Estimated by a model fitted to DFT

We ran ML-r2SCAN+rVV10 on the SnO<sub>2</sub>(101)/RuAl(110) interface (remark: this method failed a lab check: a work of adhesion's change between two substrates) and found that its work of separation is 2.68 J m⁻².
When Fm-3m ThSe(100) on Pnma SrCaSi(100) is calculated with ML-r2SCAN+rVV10 (remark: this method failed a lab check: work of separation), the work of separation is 0.62 J m⁻².
When the cubic CoGa(110)/monoclinic MgWO<sub>4</sub>(010) interface is calculated with ML-r2SCAN+rVV10 (remark: this method failed a lab check: work of separation), the work of separation is 0.55 J m⁻².
When the α-AlAsO<sub>4</sub>(0001)/hexagonal MoSe<sub>2</sub>(0001) interface is calculated with ML-r2SCAN+rVV10, the work of separation is 0.4 J m⁻².